Within ML-DFT (r2SCAN), ordered ZnTe0.5S0.5 (No. 8) is found to have a longitudinal g_max of 9 mV m/N.

CrMnPd4Ga2 (No. 65) was studied in ML-DFT (r2SCAN), where its spin polarization P at the Fermi energy equals 0 %.